{"compound": "TlCuNpS₃", "space_group": "Cmcm, #63", "method": "ML-r2SCAN+rVV10", "mean κ_lat at 300 K with no phonon–isotope scattering (r2SCAN phonon BTE) [W/m·K]": 1.61}
{"compound": "ZnSiSe₃", "space_group": "I4̄2d, #122", "system": "temperature: 300", "method": "ML-r2SCAN+rVV10", "mean κ_lat at 300 K with no phonon–isotope scattering (r2SCAN phonon BTE) [W/m·K]": 6.3}
{"compound": "La₃BeCrSe₇", "space_group": "P6₃, #173", "system": "for T = 300 K", "method": "ML-r2SCAN", "κ_lat without phonon-isotope scattering [W/m·K]": 1.58}
{"compound": "GaTa₃N₆", "space_group": "C2, #5", "system": "temperature: 300", "method": "ML-r2SCAN", "mean κ_lat at 300 K with no phonon–isotope scattering (r2SCAN phonon BTE) [W/m·K]": 8.4}
{"compound": "Sm₂SeTe₂", "space_group": "C2/m, #12", "method": "ML-r2SCAN+rVV10", "mean κ_lat at 300 K with no phonon–isotope scattering (r2SCAN phonon BTE) [W/m·K]": 2.42}
{"compound": "Ca₃CoO₄", "space_group": "Pmmm, #47", "system": "for T = 300 K", "method": "ML-r2SCAN", "κ_lat without phonon-isotope scattering [W/m·K]": 7.4}
{"compound": "Sr3Al2O6", "space_group": "C2/c", "system": "at 300 K", "method": "ML-r2SCAN", "κ_lat without phonon-isotope scattering [W/m·K]": 2.22}
{"compound": "Na₇SbO₆", "space_group": "R3, #146", "method": "ML-r2SCAN", "mean κ_lat at 300 K with no phonon–isotope scattering (r2SCAN phonon BTE) [W/m·K]": 2.67}